Machine-learning estimates, not calculations

trigonal La2O3(0001)/hexagonal BaAgP(0001) interface / ML-predicted r²SCAN+rVV10 / work of separation per unit area 0.42 J m⁻²
CsCl-type NdCd(110)/tetragonal VNi3(101) interface / ML-predicted r²SCAN+rVV10 / work of separation per unit area 3.52 J m⁻²
cubic Ar(111)/rhombohedral Sb2Te2Se(0001) interface / ML-predicted r²SCAN+rVV10 / work of separation per unit area 0.13 J m⁻²
monoclinic Ba2ZnO3(001)/double perovskite Ca3WO6(001) interface / ML-predicted r²SCAN+rVV10 / work of separation per unit area 1.24 J m⁻²
Pnma HfSi(110) on Pnma CaTiO3(100) / ML-predicted r²SCAN+rVV10 (remark: this method failed a lab check: work of separation) / work of separation per unit area 1.91 J m⁻²
fluorite-type NiSi2(111)/rhombohedral Ga2O3(0001) interface / ML-predicted r²SCAN+rVV10 (remark: this method failed a lab check: work of separation) / work of separation per unit area 1.24 J m⁻²
interface between CoAl(110) and paratellurite-structured TeO2(101) / ML-predicted r²SCAN+rVV10 (remark: this method failed a lab check: a work of adhesion's change between two substrates) / interface separation energy 1.75 J m⁻²
cubic LuMg(100)/cubic TiRu(111) interface / ML-predicted r²SCAN+rVV10 / work of separation per unit area 4.44 J m⁻²
CrB-type NiB(010)/hexagonal WB2(10-12) interface / ML-predicted r²SCAN+rVV10 / work of separation per unit area 3.6 J m⁻²
R-3m CuGaO2(01-12) on Pnma LaYO3(100) / ML-predicted r²SCAN+rVV10 / work of separation per unit area 1.59 J m⁻²
hexagonal Pt2B(0001)/orthorhombic BaI2(001) interface / ML-predicted r²SCAN+rVV10 (remark: this method failed a lab check: work of separation) / work of separation per unit area 0.99 J m⁻²
Ama2 Sr2SnS4(100) on F-43m TiNiSn(110) / ML-predicted r²SCAN+rVV10 / work of separation per unit area 1.52 J m⁻²